These calculated values have been blurred a little, so none is exact

## alpha-quartz SiO2 (P3221), nearest-neighbour configuration of the V_Si defect and F at a site normally held by O
approximate HSE06 results
remark: the host may rearrange around F_O(0)
binding energy of the neutral pair: 5.44 eV

## rock-salt MgO, Ga on Mg moving with a neighbouring V_Mg, q = -1
approximate HSE06 results
migration barrier (in all three dimensions): 2.01 eV

## ferroelectric orthorhombic HfO2, lanthanum substituting for hafnium paired with the oxygen vacancy
approximate HSE06 results
0/-1 transition level relative to the CBM (downward): 2.05 eV

## β-Ga2O3, nearest-neighbor pair of a Zr_Ga substitution and a C_O substitution
approximate HSE06 results
remark: C_O–Zr_Ga(+4) has rearranged away from the named sites; C_O–Zr_Ga(+4) may not be converged
pair binding energy (C_O(+3) + Zr_Ga(+1) → C_O–Zr_Ga(+4)): -0.91 eV

## AlAs (F-43m), Ge on the Al site paired with a Al vacancy with charge -2, zinc-blende
approximate HSE06 results
migration energy (in all three dimensions): 1.88 eV

## ZrO2, +2 state of diffusing Ca interstitials, monoclinic
approximate r2SCAN results
migration enthalpy (within the (-1 0 2) plane): 1.97 eV

## wurtzite GaN, As substituting for N next to one Ca atom in place of a host Ga atom
approximate HSE06 results
remark: As_N–Ca_Ga can rearrange into a lower defect
neutral-state association energy: 0.44 eV

## silicon, Ti atom at an interstitial site carrying total charge +1, unpaired electrons: 3
approximate HSE06 results
migration barrier (in all three dimensions): 1.95 eV

## hexagonal La2O3 (P-3m1), nearest-neighbour pair of N at a site normally held by O and Al at a site normally held by La
approximate HSE06 results
remark: the host may rearrange around Al_La–N_O(+7); Al_La–N_O(+7) may not be converged; Al_La–N_O(+5) may not be converged
ε(+7/+5) referenced to the valence band edge: 0.65 eV

## α-Al2O3, Si_Al substitution beside substitutional Si on the Al sublattice
approximate HSE06 results
reaction energy gain for Si_Al(-1) + Si_Al(-1) → Si_Al–Si_Al(-2): 2.4 eV

## HfZrO4 (Pc), vacant O site beside a vacant Hf site, an ordered alloy
approximate HSE06 results
remark: v_Hf–v_O(-6) may not be converged; v_Hf can rearrange into a lower defect
reaction energy gain for v_Hf(-4) + v_O(-2) → v_Hf–v_O(-6): -0.43 eV

## anatase (TiO2), Y on Ti's site
approximate HSE06 results
remark: the host may rearrange around Y_Ti(+1)
thermodynamic charge transition level (+1/0) from the valence band: 0.63 eV

## zinc-blende GaAs (F-43m), 1NN complex of one Si atom in place of a host Ga atom with O on the As sublattice
approximate HSE06 results
remark: the host may rearrange around O_As(-1)
binding energy of the 0 complex: 0.56 eV

## HfSiO4 (I41/amd), first-neighbour pair formed by B at a site normally held by Si and a single P atom replacing Si
approximate HSE06 results
remark: some electrons of B_Si–P_Si(-4) may be the host's own; B_Si–P_Si(-4) may not be converged
E_C − ε(-2/-4): 0.42 eV

## cubic BN, Mg on B's site next to a vacancy of N
approximate HSE06 results
+1/0 thermodynamic level (from VBM): 0.47 eV

## zinc-blende InP, interstitially diffusing K [+1]
approximate HSE06 results
migration barrier (in all three dimensions): 1.19 eV

## 4H-SiC, single S atom replacing C directly beside S at a site normally held by C
approximate HSE06 results
remark: S_C–S_C(+4) may not be converged
charge-conserving binding energy for S_C(+2) + S_C(+2) → S_C–S_C(+4): -1.79 eV

## germanium, interstitial H atom and substitutional B on the Ge site on neighbouring sites
approximate HSE06 results
pair binding energy for a Fermi level at the conduction band's bottom: 0.21 eV

## MoS2 (P63/mmc), Ar migration by the interstitial mechanism, bulk 2H, charge 0
approximate r2SCAN results
remark: r2SCAN's barrier changed by -0.35 eV from the smaller supercell to the larger, so it may not be converged in the cell's size
energy barrier for diffusion (excluding formation) (within the (0 0 1) plane): 1.51 eV

## cubic diamond (C), beryllium atom occupying a carbon site next to oxygen replacing a carbon atom
approximate HSE06 results
neutral binding energy: 6.19 eV

## GeO2, interstitial He, q = 0, rutile
approximate r2SCAN results
migration energy (along [0 0 1]): 0.55 eV

## hcp Ti, interstitial He atom
approximate r2SCAN results
kinetic barrier to long-range diffusion (in all three dimensions): 0.53 eV

## beta-Si3N4, C_N-O_i complex
approximate HSE06 results
binding energy with pair and constituents neutral: 1.78 eV

## ZnSe (F-43m), interstitial Li atoms in charge state +1, zinc-blende
approximate r2SCAN results
energy barrier for diffusion (excluding formation) (in all three dimensions): 0.56 eV